Formula, Symmetry, Functional, Remark, Result
CaAuCu, #187, ML-DFT-r2SCAN, -, hyperbolic bandwidth 0.000 eV
non-crystalline La₁₉.₇Si₆.₁Ge₅.₄Nb₄.₇O₆₄.₂, -, ML-r2SCAN+rVV10, a learned potential made the glass, mean bond distance 2.269 Å
Ca₅Ni₄Mg, #123, ML-DFT-r2SCAN, -, interband contribution to ε_2 at 1 eV 31.8
Sc₃LuO₆, #36, ML-DFT-r2SCAN, -, vibrational free energy F_vib at T = 50 K 66.0 meV per atom
Ba₂Ag₄Mg₃Al, #51, ML-DFT-r2SCAN, -, average interband ε₂ between 800 and 2500 nm 44.3
Mn₃N₄, #65, ML-r2SCAN+rVV10, -, interband contribution to ε_2 at 1.5 eV 16.8
LaMnHfN, P4/nmm, ML-DFT-r2SCAN, -, elastic tensor component C66 74.3 GPa
MnH₂I₂, #12, ML-r2SCAN+U+rVV10, -, energy separation to the next valence band of the same spin 0.011 eV